# Surrogate-model predictions (not calculations)

ML-r2SCAN run on RuBa8 (I4/mmm), (411) surface finished: work function = 2.27 eV
ML-r2SCAN run on SrPtAl (Pnma), (201) slab finished: work function = 2.79 eV
ML-r2SCAN run on Sc2GaIn8 (P4/mmm), (103) slab finished: work function = 4.08 eV
ML-r2SCAN run on ScTi2Ge2 (C2/m), (20-1) slab finished: work function = 3.46 eV
ML-PBEsol run on TiPt6In (P4/mmm), (110) slab finished: work function = 4.80 eV
ML-r2SCAN run on PdCu5 (C2/m), (100) slab finished: work function = 4.66 eV
ML-r2SCAN run on Ti2Mo3Si4 (Pnma), (102) surface finished: work function = 4.36 eV
ML-r2SCAN run on ZrAuY2 (Fm-3m), (111) surface finished: work function = 3.02 eV